Estimates from a network trained on simulations for possibly hypothetical materials (not calculations)

Formula  Space group  Method  Absorption cross section per unit volume of a small sphere in water from 700 to 1350 nm [μm²/μm³]
intermetallic Sc5CoRh4  R3, No. 146  ML-r2SCAN  5.60